# Approximate values from a learned model for possibly hypothetical materials (not simulated directly)

With ML-HSE, we obtain for Ga2EuGe2O8 [No. 147] a predicted bandgap energy of 1.31 eV. Calculations on a β-Ga2O3/β-AlIn0.25Ga0.75O3 heterostructure, (010) orientation, at the in-plane lattice constant of β-Al0.75In0.5Ga0.75O3 with an ML model of a dielectric-dependent hybrid + spin-orbit coupling (remark: this method failed a lab check) yield a VBO (first layer − the second layer) of 0.10 eV. With ML-r²SCAN, we obtain for HgHf2O5 [Cmcm] an isotopically pure average lattice thermal conductivity at 300 K (r2SCAN, BTE) of 3.6 W m⁻¹ K⁻¹. Calculations on a (1 0 1)-oriented surface of HgLa3O2 [No. 71] with ML-r²SCAN yield a work function φ of 2.66 eV. With ML-r²SCAN, we obtain for MoB/Si(100) an interfacial energy per unit area (γ_int) of 1.73 J/m2. Calculations on a (1 1 1)-oriented surface of InZrAu2 [No. 225] with ML-r²SCAN yield a surface formation energy of 1.01 J/m2. With ML-r²SCAN, we obtain for an isolated P solute atom in Pd a solution energy relative to the elemental solute of -0.94 eV. With ML-r²SCAN+rVV10, we obtain for Cs2MgTiS4 [Fddd] (remark: without LO-TO splitting) a highest optical phonon frequency at Γ of 472 cm^-1. Calculations on CaAl2/AlGaN2(10-10) with ML-r²SCAN yield an interfacial energy per unit area (γ_int) of 0.69 J/m2. Calculations on NbN/AlP(001) with ML-r²SCAN yield an interfacial energy per unit area (γ_int) of 0.27 J/m2. Calculations on Zn4Zr3As4 [No. 6] with ML-HSE yield a predicted bandgap energy of 0.00 eV. With ML-r²SCAN, we obtain for In2SbTe5 [No. 164] (remark: without LO-TO splitting) a highest optical phonon frequency at Γ of 173 cm^-1. Calculations on VSe4I [No. 15] with ML-r²SCAN yield a bulk modulus B of 15.4 GPa. Calculations on an AlSb/Al0.3125Ga0.6875As0.0625Sb0.9375 heterostructure, (001) orientation, at the in-plane lattice constant of InAs with ML-HSE06 + spin-orbit coupling (remark: this method failed a lab check) yield a CBO (second layer − the first layer) of -0.19 eV. Calculations on BiSc6S3 [No. 11] with ML-r²SCAN yield an electrical resistivity at 300 K of 160 uOhm cm. Calculations on In4CdP4Se [No. 160] with ML-r²SCAN+rVV10 yield an average electron effective mass of 0.084 mₑ.